Formula	Symmetry	Case	Method	Energy to exchange two nearby atoms [eV]
YNi5Si	No. 123	paired Y-on-Ni and Ni-on-Y antisites, charge: 0	ML-DFT-r2SCAN	2.6
Mo2Se3O	P-6m2	O and Se on each other's sites, charge: 0	ML-r²SCAN+rVV10	0.1
PdIr2Si2	No. 139	paired Ir-on-Si and Si-on-Ir antisites, charge: 0	ML-DFT-r2SCAN	3.6
Fr2TaCd3Pb3I18	No. 26	paired Fr-on-Ta and Ta-on-Fr antisites, charge: 0	ML-r²SCAN+rVV10	2.7
Sr2SnC3	No. 55	paired Sr-on-Sn and Sn-on-Sr antisites, charge: 0	ML-DFT-r2SCAN	3.4
Sc6SnSe5	C2/m	Sc and Sn on each other's sites, charge: 0	ML-DFT-r2SCAN	4.7
ZnAl2Se4 (zinc aluminum selenide)	No. 111	paired Zn-on-Se and Se-on-Zn antisites, charge: 0	ML-DFT-r2SCAN	5.3
Y2TaNbGe2	No. 115	paired Ta-on-Ge and Ge-on-Ta antisites, charge: 0	ML-DFT-r2SCAN	2.4
CdHg3S4	No. 215	paired Cd-on-Hg and Hg-on-Cd antisites, charge: 0	ML-DFT-r2SCAN	0.0
WSiO5	No. 62	paired O-on-Si and Si-on-O antisites, charge: 0	ML-DFT-r2SCAN	10.4
Ba4SnF10	No. 87	paired F-on-Ba and Ba-on-F antisites, charge: 0	ML-DFT-r2SCAN	3.6
Y4Ru3Au	No. 123	paired Au-on-Ru and Ru-on-Au antisites, charge: 0	ML-DFT-r2SCAN	-0.1
MgSnAs2	No. 122	paired Sn-on-Mg and Mg-on-Sn antisites, charge: 0	ML-DFT-r2SCAN	0.8
SrZn2As2	No. 62	paired As-on-Zn and Zn-on-As antisites, charge: 0	ML-DFT-r2SCAN	3.1
Ca3Nb2O8	No. 64	paired Ca-on-Nb and Nb-on-Ca antisites, charge: 0	ML-DFT-r2SCAN	4.0
C6O10Sn10F2	No. 14	paired F-on-O and O-on-F antisites, charge: 0	ML-r²SCAN+rVV10	1.0
RuGa3	No. 136	paired Ga-on-Ru and Ru-on-Ga antisites, charge: 0	ML-DFT-r2SCAN	4.0
Pd3Al7	Im-3m	Al and Pd on each other's sites, charge: 0	ML-DFT-r2SCAN	1.7
orthorhombic Pt3Si	-	paired Pt-on-Si and Si-on-Pt antisites, charge: 0	ML-DFT-r2SCAN	2.1
Ir3Ge	C2/m	Ir and Ge on each other's sites, charge: 0	ML-DFT-r2SCAN	1.2
Zr2Cr3Si	No. 63	paired Si-on-Cr and Cr-on-Si antisites, charge: 0	ML-DFT-r2SCAN	0.9
In2GeSe2	R3m	Ge and In on each other's sites, charge: 0	ML-DFT-r2SCAN	0.8
SrPdAl3	No. 107	paired Al-on-Pd and Pd-on-Al antisites, charge: 0	ML-DFT-r2SCAN	0.3
YTeSi	P-62m	Te and Si on each other's sites, charge: 0	ML-DFT-r2SCAN	1.5
W2Pd7Au3	No. 174	paired W-on-Pd and Pd-on-W antisites, charge: 0	ML-DFT-r2SCAN	1.6
Mg3HfPt12	No. 123	paired Hf-on-Pt and Pt-on-Hf antisites, charge: 0	ML-DFT-r2SCAN	1.7
CaAl2C2	P-3m1	Al and Ca on each other's sites, charge: 0	ML-DFT-r2SCAN	5.4
Mn4GaAl	No. 2	paired Al-on-Ga and Ga-on-Al antisites, charge: 0	ML-DFT-r2SCAN	0.0
Ba5Cd2Sb5F	Cmcm	F and Ba on each other's sites, charge: 0	ML-r²SCAN+rVV10	3.5
B2AsP	No. 156	paired As-on-B and B-on-As antisites, charge: 0	ML-DFT-r2SCAN	3.5
UFe2B6	No. 71	paired B-on-Fe and Fe-on-B antisites, charge: 0	ML-DFT-r2SCAN	4.2
CrRhPt	No. 12	paired Cr-on-Rh and Rh-on-Cr antisites, charge: 0	ML-DFT-r2SCAN	0.4